Machine-learning estimates, not calculations

At the estimated r2SCAN+rVV10 level, Pm-3m RuAl(110) on P-6m2 WN(10-10) shows a work of separation of 2.9 J/m2.
According to estimated r2SCAN+rVV10, a film of V2O5(001) (P21/m) on Sr3As4(010) (Fdd2) has a work of separation of 1.5 J/m2.
At the estimated r2SCAN+rVV10 level, a film of ScNi2(111) (Fd-3m) on GaSe(0001) (P-6m2) (remark: this method failed a lab check: work of separation) shows a work of separation of 1.4 J/m2.
At the estimated r2SCAN+rVV10 level, a film of Fe2B(211) (I4/mcm) on VRh3(100) (Pm-3m) shows a work of separation of 5.1 J/m2.